Estimated by a model fitted to DFT

Cmcm InI(001) on Pna21 ZnCl2(010) by surrogate r2SCAN+rVV10 -> work of separation 0.4 J m-2
orthorhombic YScO$_3$(100)/orthorhombic P(010) by surrogate r2SCAN+rVV10 -> work of separation 0.5 J m-2
Zr(0001) on Li2CO3(001) (zabuyelite structure) by surrogate r2SCAN+rVV10 (remark: this method failed a lab check: a work of adhesion's change between two substrates) -> work of separation 0.6 J m-2
Fm-3m Ag(111) on P312 SrGeTeO6(0001) by surrogate r2SCAN+rVV10 (remark: this method failed a lab check: work of separation) -> work of separation 0.4 J m-2
rhombohedral SbI$_3$(0001)/cubic Cs$_2$PbCl$_6$(111) by surrogate r2SCAN+rVV10 -> work of separation 0.2 J m-2
tetragonal CoPt(100)/hexagonal CdS(11$\bar{2}$0) by surrogate r2SCAN+rVV10 (remark: this method failed a lab check: work of separation) -> work of separation 1.5 J m-2
Cr(110)/Co-terminated CoSi(111) (FeSi type) stack by surrogate r2SCAN+rVV10 (remark: this method has passed no lab check, and failed one on pairs that react) -> work of separation 3.8 J m-2
cubic RbCl(100)/cubic KZnF$_3$(100) by surrogate r2SCAN+rVV10 -> work of separation 0.4 J m-2